Surrogate-model predictions

With surrogate HSE06, we obtain for the Ti_C-Ti_Si complex in 4H-SiC (remark: shallow levels aren't counted) a 0/-1 level relative to the VBM of 2.88 eV. With ML-estimated r2SCAN, we obtain for the +1 state of substitutional As on the Mg sublattice diffusing with a Mg vacancy in rock-salt MgO a rate-limiting migration barrier of 3.13 eV.